# Learned estimates of DFT results for possibly hypothetical materials (not calculations)

ML-r2SCAN+rVV10 run on Ni(111)/Al-terminated Nb2AlC(0001) interface (remark: this method failed a lab check) finished: work of separation = 4.4 J/m²
ML-HSE06 run on Sc12In3Bi2Se20 in P3m1, #156 finished: estimated band gap = 0.0 eV
ML-r2SCAN+rVV10 run on hexagonal WC(10-10)/cubic InTe(111) interface, lattice match 4 (remark: this method failed a lab check) finished: work of separation = 1.4 J/m²
ML-r2SCAN with HSE06's shift run on glassy 53TiO2–47TeO2 (mol%) (remark: a learned potential made the glass; this method failed a lab check) finished: estimated Tauc gap = 3.6 eV
ML-HSE06 + SOC run on interface of In0.6875Ga0.3125As with In0.5625Al0.4375As0.9375P0.0625 on InAs0.25P0.75(110) (remark: this method failed a lab check) finished: electron barrier from the first layer into the second = 0.5 eV
ML-r2SCAN, without spin-orbit coupling, over all directions run on Mn3Zn4AgO11 in Pmn21, #31 finished: mean electron mass = 1.9 electron masses
ML-r²SCAN run on Ti3In2Co15Au3 in P-4m2, #115, (001)-oriented surface finished: work function = 4.6 eV
ML-r²SCAN run on Pd6GaSb2 in P-62m, #189 finished: plasma frequency = 4.3 eV